Machine-learning estimates, not calculations

{"compound": "zinc-blende GaAs", "space_group": "F-43m", "system": "substitutional hafnium on the gallium sublattice paired with lanthanum in place of one gallium atom", "method": "ML-predicted HSE06", "binding energy (positive if they attract) (between neutral defects) [eV]": 0.05}
{"compound": "α-quartz SiO2", "system": "first-neighbour pair formed by Te on the O sublattice and F occupying one O site", "method": "ML-estimated HSE06", "complex binding energy with E_F at the conduction band's bottom [eV]": 1.06}
{"compound": "ferroelectric orthorhombic HfO2", "system": "As on O's site next to Se on O's site", "method": "ML-HSE06", "complex binding energy, As_O(+1) + Se_O(0) → As_O–Se_O(+1) [eV]": 1.18}
{"compound": "zinc-blende GaSb", "space_group": "F-43m", "system": "C on Sb's site next to Zn on Ga's site", "method": "estimated HSE06", "binding energy of the neutral pair [eV]": -0.21}
{"compound": "β-Ga2O3", "system": "substitutional S on the O site immediately neighbouring one Y atom in place of a host Ga atom", "method": "estimated HSE06", "binding energy of the neutral pair [eV]": -0.36}
{"compound": "ZrSiO4", "space_group": "I41/amd", "system": "substitutional Mg on the Zr site and Y occupying one Zr site on neighbouring sites", "method": "ML-estimated HSE06", "binding energy of the neutral pair [eV]": 0.76}
{"compound": "corundum (Al2O3)", "system": "Se on O's site next to Zr on Al's site", "method": "ML-HSE06", "binding energy in the neutral charge state [eV]": 0.37}
{"compound": "MgO", "space_group": "Fm-3m", "system": "substitutional I on the O sublattice paired with Mn replacing a Mg atom", "method": "ML-HSE06", "binding energy of the +1 complex [eV]": 0.58}
{"compound": "zinc-blende SiGe", "space_group": "F-43m", "system": "Al on Si's site next to interstitial F, an ordered alloy", "method": "estimated HSE06", "binding energy (positive if they attract) (Fermi level at mid-gap) [eV]": 0.26}
{"compound": "hafnon, HfSiO4", "system": "Lu on Si's site next to a vacancy of Si", "method": "ML-estimated HSE06", "binding energy in the neutral charge state [eV]": 1.68}
{"compound": "bixbyite Y2O3", "system": "Lu_Y-V_O complex", "method": "ML-estimated HSE06", "binding energy (positive if they attract) (Lu_Y(-1) + v_O(-1) → Lu_Y–v_O(-2)) [eV]": 0.08}
{"compound": "In0.5Ga0.5As, with In and Ga in alternate (001) planes (the real alloy is mostly random)", "system": "nearest-neighbour configuration of Be at a site normally held by In and the K_i defect", "method": "ML-predicted HSE06", "binding energy at E_F = the conduction band's bottom [eV]": 0.34}
{"compound": "rutile GeO2", "system": "N on O's site next to W on Ge's site", "method": "ML-predicted HSE06", "binding energy (positive if they attract) (Fermi level at mid-gap) [eV]": 1.48}
{"compound": "c-Si", "system": "Ge on Si's site next to interstitial Ni", "method": "ML-estimated HSE06", "binding energy (Fermi level at the conduction band's bottom) [eV]": -0.07}
{"compound": "3C-SiC", "system": "Ni_C substitutional defect in the first coordination shell of one B atom in place of a host C atom", "method": "ML-HSE06", "binding energy for all-neutral constituents [eV]": 1.46}
{"compound": "wurtzite AlN", "space_group": "P63mc", "system": "P in place of one N atom beside substitutional Ag on the Al sublattice", "method": "ML-estimated HSE06", "stabilization energy of the pair in Ag_Al(+1) + P_N(+3) → Ag_Al–P_N(+4) [eV]": 4.23}
{"compound": "bixbyite In2O3", "system": "complex of P in place of one In atom and Zn in place of one In atom", "method": "estimated HSE06", "binding energy for P_In(+2) + Zn_In(0) → P_In–Zn_In(+2) [eV]": 0.8}
{"compound": "germanium", "system": "substitutional N on the Ge sublattice paired with a Mn atom at an interstitial site", "method": "ML-estimated HSE06", "complex binding energy, N_Ge(0) + Mn_i(+1) → N_Ge–Mn_i(+1) [eV]": 1.73}
{"compound": "rhombohedral LaAlO3", "system": "Cl on the O site paired with a Li_i interstitial", "method": "estimated HSE06", "pair binding energy for a Fermi level at mid-gap [eV]": 0.04}
{"compound": "m-ZrO2", "system": "complex of N at an interstitial site and the O monovacancy at nearest-neighbour separation", "method": "ML-predicted HSE06", "binding energy in the neutral charge state [eV]": 4.26}
{"compound": "rutile SnO2", "space_group": "P42/mnm", "system": "single Li interstitial next to F at a site normally held by O", "method": "ML-estimated HSE06", "reaction energy gain for F_O(+1) + Li_i(+1) → F_O–Li_i(+2) [eV]": -0.34}
{"compound": "zinc-blende ZnTe", "system": "Al on Zn's site next to interstitial Na", "method": "ML-predicted HSE06", "binding energy when E_F lies at mid-gap [eV]": -0.31}
{"compound": "h-BN", "system": "W on B's site next to interstitial O", "method": "ML-estimated HSE06", "reaction energy gain for W_B(+2) + O_i(0) → W_B–O_i(+2) [eV]": 2.18}
{"compound": "A-type La2O3", "system": "substitutional K on the La sublattice next to N at an O site", "method": "ML-predicted HSE06", "stabilization energy of the pair in K_La(-2) + N_O(0) → K_La–N_O(-2) [eV]": 0.09}